{"compound": "BaYTe2F", "space_group": "P4/mmm", "method": "ML-r2SCAN+rVV10", "hole effective mass in the ab plane [mₑ]": 0.30}
{"compound": "F6HfZn", "space_group": "#148", "method": "ML-r2SCAN+U", "hole effective mass in the ab plane [mₑ]": 4}
{"compound": "Ba4MgZr5O15", "space_group": "I-42m", "method": "ML-DFT (r2SCAN)", "hole effective mass in the ab plane [mₑ]": 3}
{"compound": "Bi2CaHfO6", "space_group": "#146", "method": "ML-DFT (r2SCAN)", "hole effective mass in the ab plane [mₑ]": 5}
{"compound": "CsPaN2", "space_group": "R-3m", "method": "ML-DFT (r2SCAN)", "hole effective mass in the ab plane [mₑ]": 0.9}
{"compound": "Ca2GaLiS4", "space_group": "#121", "method": "ML-DFT (r2SCAN)", "hole effective mass in the ab plane [mₑ]": 1.0}
{"compound": "As2PtS6", "space_group": "#146", "method": "ML-r2SCAN+rVV10", "hole effective mass in the ab plane [mₑ]": 1.5}
{"compound": "B2Cl8Mg", "space_group": "#102", "method": "ML-DFT (r2SCAN)", "hole effective mass in the ab plane [mₑ]": 5}
{"compound": "Na2RbSe4V", "space_group": "#146", "method": "ML-r2SCAN+rVV10", "hole effective mass in the ab plane [mₑ]": 2.9}
{"compound": "Sr2MgSi2O7", "space_group": "P-421m", "method": "ML-DFT (r2SCAN)", "hole effective mass in the ab plane [mₑ]": 8}
{"compound": "Mg2GaSbO6", "space_group": "R3", "method": "ML-DFT (r2SCAN)", "hole effective mass in the ab plane [mₑ]": 5}
{"compound": "Br2Cs", "space_group": "#139", "method": "ML-r2SCAN+rVV10", "hole effective mass in the ab plane [mₑ]": 5}